MgY2O4 in Fd-3m / ML-r²SCAN / total (electronic + ionic) dielectric constant: 14